Machine-learning estimates, not calculations

[ML-HSE06] monoclinic HfO2, 1NN complex of the Al-on-Hf substitution with the Mn-on-Hf substitution: binding energy (positive if they attract) (Al_Hf(-1) + Mn_Hf(+1) → Al_Hf–Mn_Hf(0)) = 0.64 eV
[estimated HSE06] 4H-SiC, nearest-neighbour pair of Sc at a site normally held by Si and Ag occupying one C site: association energy for Ag_C(-1) + Sc_Si(-1) → Ag_C–Sc_Si(-2) = 0.41 eV
[surrogate HSE06 hybrid DFT] GaN, defect pair of vanadium in an interstitial position and a Ca-on-Ga substitution: complex binding energy for Ca_Ga′ + vanadium_i^{•} → (Ca_Ga–vanadium_i)^{×} (positive means attraction) = 0.93 eV
[ML-estimated HSE06] 2H-AlN, As_N substitutional defect and C substituting for N on neighbouring sites: binding energy of the complex formed via As_N(0) + C_N(-1) → As_N–C_N(-1) = 0.11 eV
[ML-estimated HSE06] germanium, first-neighbour pair formed by an extra Cr atom between lattice sites and an interstitial C atom: energy released by the reaction C_i(-1) + Cr_i(+1) → C_i–Cr_i(0) = 1.81 eV
[ML-predicted HSE06] β-Si3N4, K at an interstitial site adjacent to Te on the N sublattice: binding energy (positive if they attract) (between neutral defects) = 2.51 eV